Surrogate-model predictions

- Rh(001)/Ta₂B(101) stack: ML-predicted r²SCAN+rVV10 (remark: this method has passed no lab check, and failed one on pairs that react) work of interfacial separation per unit area 5.7 J m-2
- MgCu2-type YNi₂(110)/cubic Nb₃Ge(100) stack: ML-predicted r²SCAN+rVV10 interface separation energy 3.97 J m-2
- Pb(111) on Sc2Si2O7(110) (thortveitite structure): ML-predicted r²SCAN+rVV10 (remark: this method failed a lab check: a work of adhesion's change between two substrates) work of interfacial separation per unit area 0.36 J m-2
- face-centered cubic Pt(111)/rhombohedral NiTiO₃(0001) stack: ML-predicted r²SCAN+rVV10 (remark: this method failed a lab check: work of separation) interface separation energy 1.66 J m-2